Surrogate-model predictions

We ran estimated r²SCAN+rVV10 on cubic CuAu₃(111) deposited on trigonal SrMg₂N₂(0001) (remark: this method failed a lab check: work of separation) and found that its work of separation is 1.43 J/m².
When tetragonal Zr₅Te₄(110) deposited on cubic MgIn₂S₄(100) is calculated with estimated r²SCAN+rVV10 (remark: this method failed a lab check: work of separation), the work of separation is 0.85 J/m².
We ran estimated r²SCAN+rVV10 on hexagonal Er(101̄1) deposited on hexagonal MoS₂(0001) (remark: this method failed a lab check: work of separation) and found that its work of separation is 2.02 J/m².
When hexagonal NbSi₂(0001) deposited on cubic LiAlSi(100) is calculated with estimated r²SCAN+rVV10 (remark: this method failed a lab check: work of separation), the work of separation is 2.45 J/m².
We ran estimated r²SCAN+rVV10 on MoSi₂(101) (molybdenum disilicide type) with a Mg(0001) overlayer (remark: this method has passed no lab check, and failed one on pairs that react) and found that its work of separation is 2.08 J/m².
When Ta₂O₅(111) (B-type pentoxide type) with a Sc(0001) overlayer is calculated with estimated r²SCAN+rVV10 (remark: this method failed a lab check: a work of adhesion's change between two substrates), the work of separation is 2.61 J/m².
We ran estimated r²SCAN+rVV10 on tetragonal Hf₃Ge(100) deposited on cubic Au(100) and found that its work of separation is 3.89 J/m².
When cubic ScAl₃(111) deposited on rhombohedral ZnTiO₃(0001) is calculated with estimated r²SCAN+rVV10 (remark: this method failed a lab check: work of separation), the work of separation is 1.48 J/m².
When tetragonal Pt₂Si(100) deposited on tetragonal BaTe₃(101) is calculated with estimated r²SCAN+rVV10 (remark: this method failed a lab check: work of separation), the work of separation is 1.22 J/m².
We ran estimated r²SCAN+rVV10 on rhombohedral CuRhO₂(101̄4) deposited on monoclinic NdPO₄(001) and found that its work of separation is 1.04 J/m².
We ran estimated r²SCAN+rVV10 on P42/mnm RuO2(101) on I-42d CdSnP2(110) (remark: this method failed a lab check: work of separation) and found that its work of separation is 1.21 J/m².
When orthorhombic V₃B₄(001) deposited on cubic Ti₃InN(111) is calculated with estimated r²SCAN+rVV10, the work of separation is 4.37 J/m².